Machine-learning estimates, not calculations

Within ML-r2SCAN+rVV10, P63/mmc MoSe2(0001) on P-3m1 MgBe2N2(0001) is found to have a work of separation of 0.35 J/m².
a P6222 niobium digermanide (10-10)/P42/mnm manganese(II) fluoride (100) junction was studied in ML-r2SCAN+rVV10 (remark: this method failed a lab check: work of separation), where its work of separation equals 1.31 J/m².